Machine-learning estimates, not calculations

fcc Rh(110) grown on B2 ErMg(100) / ML-r²SCAN+rVV10 / W_sep 4.87 J/m²
Pm-3m ScPt(110) on R-3c GaBO3(10-11) / ML-r²SCAN+rVV10 (remark: this method failed a lab check: work of separation) / W_sep 1.85 J/m²